Estimates, from a fitted model

Columns: ML-estimated refractive index; ML-estimated melting point [K]; ML-estimated heat of formation [eV atom⁻¹]
Sm$_{0.7}$Gd$_{0.3}$ScO$_3$: 2.09, 2366, -3.9
AsCl$_3$O$_9$: 1.64, 316, -0.22
Mn$_2$Rb$_2$Se$_3$O$_{12}$ (P2$_1$3): 1.68, 984, -1.5
Fe$_4$YSb$_6$O$_{21}$: 2.08, 1594, -1.8
Ca3In2Ge3O12: 1.84, 1979, -2.5
strontium bromate: 1.69, 776, -0.8
PbZr$_{0.11}$Ti$_{0.89}$O$_3$: 2.50, 1388, -2.5
Pb$_2$Eu$_2$O$_7$: 2.39, 1764, -2.2